A machine-learned model estimated all of the following values to approximate the stated functional; they are not calculations or measurements. Some random noise has been added.

System: the nearest-neighbour pair of a single H interstitial and an interstitial Nb atom in wurtzite BeO (remark: all defects neutral); functional: surrogate HSE06; binding energy: about 1.6 eV.
If surrogate HSE06 is used for Ge at a site normally held by Mg and the Ti_Mg substitutional defect on neighbouring sites in MgO (Fm-3m) (remark: all defects neutral), the resulting defect-defect binding energy is 1.25 eV.
For interstitial Nb next to the Cr_Si substitutional defect in Si (Fd-3m), surrogate HSE06 gives the defect-pair binding energy (all species neutral, positive for attraction) as about 2.7 eV.
Q: What is the surrogate r2SCAN interfacial segregation energy for an extra Pd atom between lattice sites at the interface of Sn (white tin) on Si(111) (remark: an idealized interface)? A: -1.6 eV.
Property: segregation energy per dopant atom; system: Pd at an interstitial site at the junction of PdGe and Si(111) (remark: an idealized interface); surrogate r2SCAN value: -1.6 eV.
Surrogate r2SCAN | Au2Ga (relaxed from COD 1510410) on Si(110) with a single Ti interstitial at the interface (remark: an idealized interface) | best-site segregation energy | -1.2 eV
Going by surrogate r2SCAN, the best-site segregation energy for one F atom in an interstitial position sitting between the VIr (relaxed from COD 2310206) film and the SiGe(001) surface (remark: an idealized interface) should be about -0.8 eV.
Checked the surrogate HSE06 association energy (energy released on pairing, with all species neutral) for Ba on the Ge sublattice as a nearest neighbour of the F_O substitutional defect in rutile GeO2 and got 4.37 eV.
The surrogate HSE06 prediction for the neutral binding energy (referenced to the two isolated neutral defects, positive if pairing is favoured) of Ge (Fd-3m) with the Al interstitial sitting right next to the Bi-on-Ge substitution is about 0.2 eV.
Surrogate r2SCAN | a film of Cu(111) on ZrO2-ended BaZrO3(001) (cubic perovskite structure) with 1.2e15 atoms/cm² of H at the interface (remark: not checked against measurements) | relaxed work of separation (impurity left on the energetically preferred surface) | 0.38 J/m2
Surrogate r2SCAN predicts the segregation energy per atom (most stable interface position minus a position inside the semiconductor) for substitutional Sb on the Si site at the buried interface of Cu (fcc)-covered Si(110) (remark: an idealized interface) to be -1.0 eV.
The surrogate HSE06 pairwise binding energy for the 1NN complex of Cl on a host lattice site with Pt at an interstitial site in Si (Fd-3m) (remark: all defects neutral) is 2.5 eV.
The segregation energy that surrogate r2SCAN assigns to a single Zn interstitial at the interface of Yb (fcc) on Si(111) (remark: an idealized interface) is -2.9 eV.
The surrogate HSE06 functional places the pair binding energy (neutral charge states, negative if unbound) for Cl on the As sublattice in the first coordination shell of the W_i defect in zinc-blende GaAs at 0.8 eV.
When an interface holding F at an areal density of 12.6 nm^-2 between Ru(0001) and PbO(001) (litharge structure) (remark: not checked against measurements) is treated with surrogate r2SCAN, the work of separation is 0.83 J/m².
Using surrogate HSE06, we find that the pair dissociation energy (energy needed to split the neutral pair into isolated neutral defects) for a single B interstitial adjacent to a single Sc atom replacing Zn in InGaZnO4 (P2/m) is -0.4 eV.
For reference, the surrogate r2SCAN relaxed adhesion energy (work per area to split the interface, minimized over which surface keeps the impurity) for the Ni(111)/ZrO2(001) (baddeleyite structure) junction incorporating 1.1e15 B atoms per square centimetre (remark: not checked against measurements) is 1.74 J/m².
